Estimated by a model fitted to DFT

At the ML-estimated r2SCAN+rVV10 level, the LaMg(110)/PrHg(110) interface shows a W_sep of 1.89 J m⁻².
According to ML-estimated r2SCAN+rVV10, the Sr(0001)/cubic TaN(100) interface has a W_sep of 1.19 J m⁻².
At the ML-estimated r2SCAN+rVV10 level, the HoHg(100)/Mo(100) interface shows a W_sep of 3.66 J m⁻².
At the ML-estimated r2SCAN+rVV10 level, Cmcm HfGe2(021) on Pnma LaInO3(100) (remark: this method failed a lab check: work of separation) shows a W_sep of 1.25 J m⁻².
At the ML-estimated r2SCAN+rVV10 level, the TbMg(111)/K2S(111) interface (remark: this method failed a lab check: work of separation) shows a W_sep of 0.86 J m⁻².
At the ML-estimated r2SCAN+rVV10 level, the TaAs(103)/PrH2(111) interface shows a W_sep of 1.77 J m⁻².
According to ML-estimated r2SCAN+rVV10, the AlB2-type YSi2(11-20)/TlInSe2(100) interface (remark: this method failed a lab check: work of separation) has a W_sep of 0.5 J m⁻².
At the ML-estimated r2SCAN+rVV10 level, the RbTbSe2(11-20)/BaHfN2(001) interface shows a W_sep of 0.66 J m⁻².
At the ML-estimated r2SCAN+rVV10 level, the ScSb(100)/NbAs2(20-1) interface shows a W_sep of 1.23 J m⁻².
According to ML-estimated r2SCAN+rVV10, Pbcm PbO(100) on Fdd2 PtF4(010) has a W_sep of 0.69 J m⁻².
According to ML-estimated r2SCAN+rVV10, Y(0001) on SrMoO4(001) (scheelite structure) (remark: this method failed a lab check: a work of adhesion's change between two substrates) has a W_sep of 2.07 J m⁻².
According to ML-estimated r2SCAN+rVV10, the BaMoO3(100)/Pd3Sn(111) interface has a W_sep of 1.57 J m⁻².
At the ML-estimated r2SCAN+rVV10 level, the Y2BiO2(001)/NiSb(10-10) interface shows a W_sep of 2.37 J m⁻².
According to ML-estimated r2SCAN+rVV10, I41md NbAs(103) on Pm-3m Sr3BiN(100) (remark: this method failed a lab check: work of separation) has a W_sep of 1.3 J m⁻².
According to ML-estimated r2SCAN+rVV10, I4/mmm MoSi2(001) on Cmmm Ta5B6(010) has a W_sep of 4.15 J m⁻².
At the ML-estimated r2SCAN+rVV10 level, Pnma Co2Si(001) on Im-3m Nb(110) shows a W_sep of 4.45 J m⁻².
According to ML-estimated r2SCAN+rVV10, the Na3OCl(110)/NaO(10-10) interface has a W_sep of 1.21 J m⁻².
At the ML-estimated r2SCAN+rVV10 level, Pm-3m LaCd(100) on I4/mcm Co2B(101) shows a W_sep of 3.65 J m⁻².
According to ML-estimated r2SCAN+rVV10, I41md NbAs(101) on P-3m1 MgO2H2(0001) (remark: this method failed a lab check: work of separation) has a W_sep of 0.37 J m⁻².
According to ML-estimated r2SCAN+rVV10, the ScPt(110)/InS(010) interface (remark: this method failed a lab check: work of separation) has a W_sep of 2.04 J m⁻².
At the ML-estimated r2SCAN+rVV10 level, the MgCu2(110)/Mg2V2O7(010) interface (remark: this method failed a lab check: work of separation) shows a W_sep of 1.16 J m⁻².
At the ML-estimated r2SCAN+rVV10 level, I4/mmm SrGa4(101) on Fm-3m PaAs(100) shows a W_sep of 1.43 J m⁻².
At the ML-estimated r2SCAN+rVV10 level, the MoSi2(001)/SrHg(110) interface shows a W_sep of 1.98 J m⁻².
According to ML-estimated r2SCAN+rVV10, the ZnSe(110)/ZnAl2O4(100) interface has a W_sep of 1.78 J m⁻².
At the ML-estimated r2SCAN+rVV10 level, the KLaTe2(0001)/YCuS2(100) interface shows a W_sep of 0.27 J m⁻².
According to ML-estimated r2SCAN+rVV10, the NbPd3(112)/MnAl(201) interface has a W_sep of 3.57 J m⁻².
At the ML-estimated r2SCAN+rVV10 level, Cmcm HfSi2(010) on Pmc21 AlInN2(010) [wurtzite (10-10)] (remark: this method failed a lab check: work of separation) shows a W_sep of 2.57 J m⁻².
According to ML-estimated r2SCAN+rVV10, P6/mmm YCo5(10-10) on P-3m1 Sb2Te(0001) has a W_sep of 1.92 J m⁻².
According to ML-estimated r2SCAN+rVV10, the K2SnCl6(110)/AlF3(11-20) interface has a W_sep of 0.62 J m⁻².
According to ML-estimated r2SCAN+rVV10, P63/mcm Zr5Al3C(0001) on P-3m1 BaMg2Sb2(0001) (remark: this method failed a lab check: work of separation) has a W_sep of 2.55 J m⁻².
At the ML-estimated r2SCAN+rVV10 level, P4/mmm MnPd(101) on P63/mmc Mg(0001) shows a W_sep of 2.47 J m⁻².
At the ML-estimated r2SCAN+rVV10 level, the Au(111)/RuAl(111) interface shows a W_sep of 3.24 J m⁻².